Surrogate-model predictions

With ML-predicted r²SCAN+rVV10, we obtain for LaTaO$_{4}$ (100) on a CsPbCl$_{3}$ (110) substrate a W$_{sep}$ of 0.67 J/m2.
With ML-predicted r²SCAN+rVV10, we obtain for Mo$_{5}$Ge$_{3}$ (110) on a PtCoO$_{2}$ (0001) substrate a W$_{sep}$ of 5.86 J/m2.
With ML-predicted r²SCAN+rVV10, we obtain for Pnma Pt3Ge2(100) on Pnma Ni2Ge(100) a W$_{sep}$ of 3.07 J/m2.
With ML-predicted r²SCAN+rVV10, we obtain for Hf$_{5}$Al$_{3}$N (10$\bar{1}$0) on a SiC$_{2}$N$_{4}$ (110) substrate (remark: this method failed a lab check: work of separation) a W$_{sep}$ of 0.67 J/m2.
Calculations on ZrSi$_{2}$ (021) on a ZrRu (110) substrate with ML-predicted r²SCAN+rVV10 yield a W$_{sep}$ of 3.57 J/m2.
Calculations on Fe$_{2}$B (101) on a Cu (100) substrate with ML-predicted r²SCAN+rVV10 yield a W$_{sep}$ of 3.36 J/m2.
With ML-predicted r²SCAN+rVV10, we obtain for TaNi$_{3}$ (010) on a ZrTe (10$\bar{1}$0) substrate a W$_{sep}$ of 2.16 J/m2.
With ML-predicted r²SCAN+rVV10, we obtain for Pm-3m Cu3Au(100) on Cmme Pb2OClF(010) (remark: this method failed a lab check: work of separation) a W$_{sep}$ of 0.65 J/m2.
With ML-predicted r²SCAN+rVV10, we obtain for TiSi (001) on an YRh$_{2}$ (110) substrate a W$_{sep}$ of 3.68 J/m2.
Calculations on LiPd (10$\bar{1}$0) on a TiN (100) substrate with ML-predicted r²SCAN+rVV10 yield a W$_{sep}$ of 1.97 J/m2.
With ML-predicted r²SCAN+rVV10, we obtain for Na$_{3}$OCl (100) on a SnF$_{3}$ (100) substrate a W$_{sep}$ of 1.06 J/m2.
Calculations on PtS$_{2}$ (0001) on a hexagonal GaN (0001)A substrate with ML-predicted r²SCAN+rVV10 yield a W$_{sep}$ of 1.55 J/m2.
Calculations on NiAl (110) on a CuInS$_{2}$ (101) substrate with ML-predicted r²SCAN+rVV10 (remark: this method failed a lab check: work of separation) yield a W$_{sep}$ of 1.24 J/m2.
With ML-predicted r²SCAN+rVV10, we obtain for Ti$_{8}$Se$_{3}$ (20$\bar{1}$) on a Sn (100) substrate a W$_{sep}$ of 3.15 J/m2.
With ML-predicted r²SCAN+rVV10, we obtain for CaWO$_{4}$ (001) on a GeSb$_{2}$Te$_{4}$ (0001) substrate a W$_{sep}$ of 0.26 J/m2.
With ML-predicted r²SCAN+rVV10, we obtain for Cd (0001) on a Ta$_{3}$N$_{5}$ (001) substrate (remark: this method failed a lab check: work of separation) a W$_{sep}$ of 0.95 J/m2.
With ML-predicted r²SCAN+rVV10, we obtain for the Pt (111)/TaN-ended ε-Fe2N-structured Ta$_{2}$N (11$\bar{2}$1) interface (remark: this method has passed no lab check, and failed one on pairs that react) a W$_{sep}$ of 5.04 J/m2.
With ML-predicted r²SCAN+rVV10, we obtain for tetragonal MoO$_{2}$ (100) on a CaCl$_{2}$ (010) substrate (remark: this method failed a lab check: work of separation) a W$_{sep}$ of 0.61 J/m2.
Calculations on Fd-3m Ti2C(111) on Fm-3m ThN(111) with ML-predicted r²SCAN+rVV10 yield a W$_{sep}$ of 3.94 J/m2.
Calculations on RuB$_{2}$ (110) on a Ta (110) substrate with ML-predicted r²SCAN+rVV10 yield a W$_{sep}$ of 5.44 J/m2.
With ML-predicted r²SCAN+rVV10, we obtain for cubic ZnS (100) on a SrBi$_{2}$Ta$_{2}$O$_{9}$ (100) substrate a W$_{sep}$ of 1.54 J/m2.
Calculations on P6422 TaSi2(0001) on R-3m BaGeF6(11-20) with ML-predicted r²SCAN+rVV10 (remark: this method failed a lab check: work of separation) yield a W$_{sep}$ of 0.75 J/m2.
Calculations on MoGe$_{2}$ (001) on a CdP$_{2}$ (100) substrate with ML-predicted r²SCAN+rVV10 (remark: this method failed a lab check: work of separation) yield a W$_{sep}$ of 1.52 J/m2.
Calculations on PrPt$_{2}$ (111) on a Mg$_{2}$PN$_{3}$ (100) substrate with ML-predicted r²SCAN+rVV10 (remark: this method failed a lab check: work of separation) yield a W$_{sep}$ of 2.04 J/m2.
With ML-predicted r²SCAN+rVV10, we obtain for Ru$_{5}$Si$_{3}$ (110) on a VB (001) substrate a W$_{sep}$ of 5.61 J/m2.
With ML-predicted r²SCAN+rVV10, we obtain for Na(110) on BaWO4(001) (scheelite structure) (remark: this method failed a lab check: a work of adhesion's change between two substrates) a W$_{sep}$ of 0.47 J/m2.
With ML-predicted r²SCAN+rVV10, we obtain for LaCu$_{2}$ (10$\bar{1}$0) on a Fe$_{4}$N (100) substrate a W$_{sep}$ of 3.62 J/m2.
With ML-predicted r²SCAN+rVV10, we obtain for R-3m Bi(0001) on Cmcm Pd3Te2(021) a W$_{sep}$ of 1.05 J/m2.
Calculations on LaZn (111) on an YCu$_{5}$ (11$\bar{2}$1) substrate with ML-predicted r²SCAN+rVV10 yield a W$_{sep}$ of 2.49 J/m2.
Calculations on I4/mmm In(101) on Cmcm DyCl3(010) with ML-predicted r²SCAN+rVV10 (remark: this method failed a lab check: work of separation) yield a W$_{sep}$ of 0.38 J/m2.
With ML-predicted r²SCAN+rVV10, we obtain for Mo (110) on a Hf$_{5}$Ge$_{3}$ (10$\bar{1}$0) substrate a W$_{sep}$ of 4.95 J/m2.
With ML-predicted r²SCAN+rVV10, we obtain for Sc$_{3}$InN (100) on a Ca$_{2}$ZnN$_{2}$ (001) substrate (remark: this method failed a lab check: work of separation) a W$_{sep}$ of 1.57 J/m2.